Mg2RhIr (space group Fm-3m) by ML-DFT (r2SCAN) → ε$_2$^inter(0.5 eV) 35.5
TiNiRhGe3 (space group I4/mmm) by ML-DFT (r2SCAN) → ε$_2$^inter(0.5 eV) 54
NdZnAl (space group P6$_3$/mmc, no. 194) by ML-DFT (r2SCAN) → ε$_2$^inter(0.5 eV) 39.4
Nb$_2$IrZn (space group Immm, no. 71) by ML-r2SCAN+rVV10 → ε$_2$^inter(0.5 eV) 53
Ca2RhZr3 (space group P6/mmm) by ML-DFT (r2SCAN) → ε$_2$^inter(0.5 eV) 57
La$_{12}$ScSn$_3$Bi$_2$Te$_6$ (space group P-1, no. 2) by ML-r2SCAN+rVV10 → ε$_2$^inter(0.5 eV) 6.6
CaNb$_3$In$_2$ (space group P4/mmm, no. 123) by ML-DFT (r2SCAN) → ε$_2$^inter(0.5 eV) 44.3
Re$_2$MgPt$_3$ (space group P4/mmm, no. 123) by ML-DFT (r2SCAN) → ε$_2$^inter(0.5 eV) 64
BaGd$_2$Al$_3$Au$_{18}$ (space group Pmc2$_1$, no. 26) by ML-DFT (r2SCAN) → ε$_2$^inter(0.5 eV) 109
ScC$_2$RuB (space group P4/mmm, no. 123) by ML-DFT (r2SCAN) → ε$_2$^inter(0.5 eV) 24.1
Zr$_4$Ti$_3$Sn$_8$O$_3$ (space group C2/m, no. 12) by ML-DFT (r2SCAN) → ε$_2$^inter(0.5 eV) 59
In$_6$Ni$_6$IrPt$_2$ (space group P-42m, no. 111) by ML-DFT (r2SCAN) → ε$_2$^inter(0.5 eV) 75
Ba$_3$Pt$_7$Sb$_2$ (space group R-3m, no. 166) by ML-DFT (r2SCAN) → ε$_2$^inter(0.5 eV) 59
LaPtGa2Ge (space group I4mm) by ML-DFT (r2SCAN) → ε$_2$^inter(0.5 eV) 38.4
LaMgFe$_5$Ge$_2$Ir (space group P-3m1, no. 164) by ML-DFT (r2SCAN) → ε$_2$^inter(0.5 eV) 60
Nb$_5$Pd$_3$Au$_9$ (space group I4/mmm, no. 139) by ML-DFT (r2SCAN) → ε$_2$^inter(0.5 eV) 92